Surrogate-model predictions

[estimated HSE06] beta-Si3N4, P–Mn complex (P(Si)–Mn(Si)) (remark: shallow levels aren't counted): transition level above valence band (-3/-5) = 5.64 eV
[ML-predicted HSE06] diamond cubic Si (Fd-3m), interstitial H next to interstitial Ni (remark: shallow levels aren't counted): transition level above valence band (+1/-1) = 0.63 eV
[estimated HSE06] α-CaF2, Si–P complex (Si(Ca)–P(Ca)) (remark: shallow levels aren't counted): transition level above valence band (+1/-1) = 6.29 eV
[estimated HSE06] monoclinic HfO2 (P21/c), In on Hf's site next to interstitial Na (remark: shallow levels aren't counted): transition level above valence band (+1/0) = 0.33 eV